ML-HSE06 with spin–orbit coupling gives the InxAl1−xAs (x = 0.75)/Al0.5625Ga0.4375As0.5Sb0.5 heterojunction on a (001) InP substrate (remark: this method failed a lab check) a valence band lineup (In0.75Al0.25As measured from Al0.5625Ga0.4375As0.5Sb0.5) of -0.22 eV.
ML-r²SCAN predicts that Y2Ni16Al (space group R3m) has a ρ(300 K) of 25.4 μΩ·cm.
ML-r²SCAN gives the (001) facet of Ti5AlSn2 intermetallic (space group I4/mcm) a workfunction of 3.80 eV.
ML-r2SCAN+rVV10 gives lanthanum zinc arsenide (LaZn3As3) (space group P6_3/m) a predicted electronic band gap of 0.58 eV.
ML-r2SCAN+rVV10 gives the CuZn(110)/MgO(001) interface (remark: this method failed a lab check) a work of separation of 0.61 J/m2.
ML-r2SCAN+rVV10 predicts that amorphous Ge0.14As0.21Te0.65 (remark: a learned potential made the glass) has a tensile modulus of 19.7 GPa.
ML-r2SCAN with HSE06's shift gives amorphous Mg0.45La0.39Al0.16O1.28 (remark: a learned potential made the glass; this method failed a lab check) a predicted Tauc gap of 5.21 eV.
ML-r²SCAN gives sodium magnesium chloride (Na2MgCl4) (space group Pbam) (remark: without LO-TO splitting) a top zone-centre optical mode of 317 cm-1.